# Neural-network predictions (not calculations)

ML-r²SCAN+rVV10 gives the (201) surface of iron silicon sulfide (Fe2SiS4) in P-42m an ionization energy of 5.5 eV.

ML-r²SCAN+rVV10 gives the (320) surface of lanthanum aluminum sulfide (LaAlS3) in Pna21 an ionization energy of 5.9 eV.

ML-r2SCAN meta-GGA predicts that the (11-20) ordered CdSe0.2S0.8 surface in R3m has an ionization energy of 6.1 eV.

ML-r²SCAN+rVV10 gives the (101) surface of silica (SiO2) in I-42d an ionization energy of 8.3 eV.

ML-r²SCAN+rVV10 gives the (101) surface of yttrium palladium selenide (Y2PdSe3) in Pnma an ionization energy of 4.4 eV.

ML-r2SCAN meta-GGA gives the (10-2) surface of strontium niobium oxide (SrNbO4) in P21/c an ionization energy of 6.0 eV.

ML-r2SCAN meta-GGA gives the (101) surface of Sc2ZrO5 in Pnma an ionization energy of 6.5 eV.

ML-r²SCAN+rVV10 predicts that the (100) ordered ZnTe0.6Se0.4 surface in P-4m2 has an ionization energy of 5.6 eV.

ML-r²SCAN+rVV10 predicts that the (110) surface of barium lanthanum oxide (Ba2La2O5) in Cmce has an ionization energy of 4.0 eV.

ML-r²SCAN+U gives the (100) surface of lithium nickel titanium oxide (Li2Ni4Ti4O13) in Cm an ionization energy of 5.9 eV.

ML-r2SCAN meta-GGA gives the (210) GeGa4S4 surface in Pa-3 an ionization energy of 5.9 eV.

ML-r2SCAN meta-GGA predicts that the (100) Sc2Ca3O5Se surface in P4/mmm has an ionization energy of 3.9 eV.

ML-r2SCAN meta-GGA gives the (100) Mg2Cu6Li4As4O13 surface in I-42m an ionization energy of 4.2 eV.

ML-r2SCAN meta-GGA gives the (0001) surface of Pa6UN12 in R-3 an ionization energy of 5.0 eV.

ML-r²SCAN+U predicts that the (01-12) surface of potassium chromium fluoride (KCrF6) in R-3 has an ionization energy of 8.5 eV.

ML-r2SCAN meta-GGA predicts that the (0001) Gd6TeO12 surface in R-3 has an ionization energy of 6.0 eV.